# ML estimates

crystal  space group  functional  E_coh [eV/atom]
ScHfCo  I4mm  ML-r²SCAN  5.25
F3 In1 V1  C2/m  ML-r²SCAN  4.41
Cs1 H6 O6 Zr9  P4mm  ML-r²SCAN  5.62
Cu3 Mo1 S5 Ti2  P-4m2  ML-r²SCAN  4.63
Ga2 La2 O1  Cm  ML-r2SCAN+rVV10  5.18
Ni(OH)2  P21/c  ML-r²SCAN  4.08
F5 Li1 Rb1 Sb1  C2/c  ML-r²SCAN  3.98
Hf2 N6 Na7 Sc1  P-31m  ML-r²SCAN  4.13